These calculated values have been blurred a little, so none is exact.

This section concerns a hydrogen–vacancy defect pair (Hᵢ–v_Al) in θ-aluminum oxide, whose transition level below conduction band (0/-1) in approximate HSE06 is 5.2 eV.
The transition level below conduction band (0/-2) for an yttrium–aluminum defect pair (Y_Zr–Al_Zr) in monoclinic zirconium dioxide (P2₁/c) (remark: the host may rearrange around Al_Zr–Y_Zr(0)), according to approximate HSE06, is 3.44 eV.
For the transition level below conduction band (0/-1) for C on O's site next to interstitial H in α-Al2O3 (R-3c), the approximate HSE06 value is about 4.7 eV.
In the approximate HSE06 description of a vacancy–tantalum defect pair (v_O–Ta_Zr) in monoclinic zirconium dioxide (P2₁/c), the transition level below conduction band (0/-1) is about 0.58 eV.
For N on O's site next to N on O's site in HfZrO4 (Pc, an ordered alloy) (remark: N_O–N_O(+4) may not be converged), the transition level below conduction band (+4/+3) at the approximate HSE06 level of theory is 4.11 eV.
Using approximate HSE06, we find that the transition level below conduction band (-1/-4) for a vacancy–hafnium defect pair (v_Zr–Hf_Zr) in monoclinic zirconium dioxide (remark: the host may rearrange around Hf_Zr–v_Zr(-1); Hf_Zr–v_Zr can rearrange into a lower defect) is about 3.44 eV.
What does approximate HSE06 give for the transition level below conduction band (-1/-3) of a magnesium–aluminum defect pair (Mg_Ti–Al_Ti) in tetragonal STO (I4/mcm) (remark: sensitive to the host's soft mode; the perfect host can distort, which the reference lacks)? about 2.56 eV.
